formula	symmetry	method	r2SCAN band gap with spin-orbit coupling [eV]
YNbO4	I41/amd	ML-r²SCAN+SOC	4.50